# A fitted model's guesses for known or invented materials (not calculations)

ML-r2SCAN meta-GGA run on C11H12N2S in No. 2 finished: electron effective mass along c = 3.3 m₀
ML-r2SCAN+SOC run on IrNa2O3 in No. 14 finished: spin splitting Δ_CB = 0.0 meV
ML-r2SCAN meta-GGA run on SnGa3Ag4Sc8 in No. 221 finished: absorption cross section per particle volume (C_abs/V) for a small sphere immersed in water, 700 to 1350 nm = 6.12 μm²/μm³
ML-r2SCAN meta-GGA run on W8NbTa2 in No. 12 finished: L* (CIELAB colour) = 79.0
ML-r2SCAN meta-GGA run on InAl3Ti4 in No. 123 finished: C66 = 67.4 GPa
ML-HSE06+SOC run on InxGa1−xAs (x = 0.375)/In0.625Al0.3125Ga0.0625As, coherently strained to (001)-oriented GaSb finished: estimated band gap of In0.375Ga0.625As = 0.234 eV
ML-r2SCAN meta-GGA run on Au4Pd6Sn10Ca9 in No. 12 finished: R(450 nm) = 45.2 %
ML-r2SCAN meta-GGA run on Zn4Au4Mg3 in No. 71 finished: product of bulk resistivity and mean free path (ρ_0λ) along the optimal axis = 10.7 ×10⁻¹⁶ Ω m²